Estimates from a network trained on simulations for real and hypothetical materials (not calculations).

* ordered In0.25Ga0.75N in Cm, No. 8, Zn incorporated on the In sublattice: ML-r2SCAN, against HSE06's band edges depth of the deepest CTL from the closest band edge 0.437 eV
* Li8TaNb7O24 in R3, Ru on Nb's site: ML-r2SCAN, against HSE06's band edges depth of the deepest CTL from the closest band edge 1.97 eV
* WCu2S4 in I-42m, No. 121, interstitial H: ML-r2SCAN+rVV10, against HSE06's band edges depth of the deepest CTL from the closest band edge 0.98 eV
* Hf3AcBa2AsO8 in Pmma, No. 51, interstitial H: ML-r2SCAN, against HSE06's band edges depth of the deepest CTL from the closest band edge 0.57 eV
* MoCs2O4 in Pnma, No. 62, interstitial H: ML-r2SCAN, against HSE06's band edges depth of the deepest CTL from the closest band edge 1.92 eV
* Y3LaO6 in Ia-3, C on O's site: ML-r2SCAN, against HSE06's band edges depth of the deepest CTL from the closest band edge 2.40 eV
* Y7ScBi8Se24 in Ama2, Sn on Bi's site: ML-r2SCAN, against HSE06's band edges depth of the deepest CTL from the closest band edge 0.57 eV
* Ra5Si2N6 in P212121, No. 19, K incorporated on the Ra sublattice: ML-r2SCAN, against HSE06's band edges depth of the deepest CTL from the closest band edge 0.52 eV
* MgAg2SiTe4 in I-42m, No. 121, Ga incorporated on the Si sublattice: ML-r2SCAN+rVV10, against HSE06's band edges depth of the deepest CTL from the closest band edge 0.176 eV
* SnTiO4 in Cmmm, No. 65, Ga incorporated on the Ti sublattice: ML-r2SCAN, against HSE06's band edges depth of the deepest CTL from the closest band edge 0.58 eV
* CuBe2GaTe4 in I-4, interstitial Li: ML-r2SCAN, against HSE06's band edges depth of the deepest CTL from the closest band edge 0.213 eV
* aragonite-type PrBO3, N incorporated on the O sublattice: ML-r2SCAN+rVV10, against HSE06's band edges (remark: 4f levels left out) depth of the deepest CTL from the closest band edge 2.45 eV
* La2O3 in P-3m1, No. 164, interstitial In: ML-r2SCAN, against HSE06's band edges depth of the deepest CTL from the closest band edge 1.73 eV
* Cd2Si3Se8 in P-4, Cr on Si's site: ML-r2SCAN, against HSE06's band edges depth of the deepest CTL from the closest band edge 1.13 eV
* CaTiO3 in C2/c, interstitial H: ML-r2SCAN, against HSE06's band edges depth of the deepest CTL from the closest band edge 1.01 eV
* Sc2Mo3O12 in Pbcn, interstitial Si: ML-r2SCAN, against HSE06's band edges depth of the deepest CTL from the closest band edge 1.78 eV
* Ta2CaO6 in Pmc21, No. 26, interstitial H: ML-r2SCAN, against HSE06's band edges depth of the deepest CTL from the closest band edge 0.427 eV
* SrSI in C2/m, No. 12, Si incorporated on the S sublattice: ML-r2SCAN+rVV10, against HSE06's band edges depth of the deepest CTL from the closest band edge 1.54 eV
* BaCuAlP2 in Cmme, interstitial H: ML-r2SCAN+rVV10, against HSE06's band edges depth of the deepest CTL from the closest band edge 0.262 eV
* Y3(Se2O5)(SeO3)3F in P21, O vacancy: ML-r2SCAN, against HSE06's band edges depth of the deepest CTL from the closest band edge 2.52 eV
* CdCu2GeTe3Se in Cm, No. 8, interstitial Ni: ML-r2SCAN+rVV10, against HSE06's band edges depth of the deepest CTL from the closest band edge 0.195 eV
* andalusite (Al2SiO5), interstitial F: ML-r2SCAN, against HSE06's band edges depth of the deepest CTL from the closest band edge 2.01 eV
* Ga3Al5Sb8 in P-4, interstitial C: ML-r2SCAN+rVV10, against HSE06's band edges depth of the deepest CTL from the closest band edge 0.393 eV
* HgBa2O3 in C2/c, No. 15, native O interstitial: ML-r2SCAN, against HSE06's band edges depth of the deepest CTL from the closest band edge 1.48 eV
* Ba2SrV2O8 in R3m, interstitial Br: ML-r2SCAN, against HSE06's band edges depth of the deepest CTL from the closest band edge 2.20 eV
* BeSiP2 in I-42d, No. 122, interstitial H: ML-r2SCAN, against HSE06's band edges depth of the deepest CTL from the closest band edge 0.53 eV
* Pt2Al2O7 in C2/m, No. 12, Rh incorporated on the Al sublattice: ML-r2SCAN, against HSE06's band edges depth of the deepest CTL from the closest band edge 1.13 eV
* Sn6Lu2EuSe7S3 in C2/c, No. 15, As incorporated on the Se sublattice: ML-r2SCAN+rVV10, against HSE06's band edges depth of the deepest CTL from the closest band edge 0.220 eV
* Y2Si2O7 in P21/c, No. 14, interstitial K: ML-r2SCAN, against HSE06's band edges depth of the deepest CTL from the closest band edge 1.19 eV
* BeP2 in C2/c, No. 15, Te incorporated on the P sublattice: ML-r2SCAN, against HSE06's band edges depth of the deepest CTL from the closest band edge 0.383 eV
* AlBe15Zn8Mg7CuTe32 in P-42m, No. 111, Li incorporated on the Be sublattice: ML-r2SCAN, against HSE06's band edges depth of the deepest CTL from the closest band edge 0.314 eV
* Cd2ZnS3 in Imm2, Ag on Cd's site: ML-r2SCAN, against HSE06's band edges depth of the deepest CTL from the closest band edge 0.90 eV